ML-HSE06+SOC predicts that MgSe/Hg0.0625Mg0.9375S on Zn0.6875Cd0.3125Se(001) (remark: this method failed a lab check) has a conduction-band offset (second layer minus the first layer) of -0.32 eV.